Surrogate-model predictions

3C-SiC, Cr diffusing interstitially, 3+ charge state | estimated r²SCAN | migration barrier 3.24 eV
Si (space group Fd-3m), H migration by the vacancy mechanism, diamond-cubic, on Si's site, paired with a vacancy of Si, charge -1 | ML-r²SCAN | migration barrier 1.87 eV
ordered ferroelectric Hf0.5Zr0.5O2, Cu diffusing interstitially, 2+ charge state | estimated r²SCAN | migration barrier 1.98 eV
cuprite Cu2O, P diffusing interstitially, 3+ charge state | estimated r²SCAN | migration barrier 1.07 eV